ML-HSE06+SOC gives Al0.125Ga0.875As0.4375Sb0.5625/In0.25Al0.75As0.625Sb0.375 on GaSb(001) (remark: this method failed a lab check) a valence band discontinuity ΔEv (positive if higher in Al₀.₁₂₅Ga₀.₈₇₅As₀.₄₃₇₅Sb₀.₅₆₂₅) of 0.39 eV. ML-r²SCAN+U gives VGaSc₂O₆ (space group P1) an incompressibility of 195 GPa.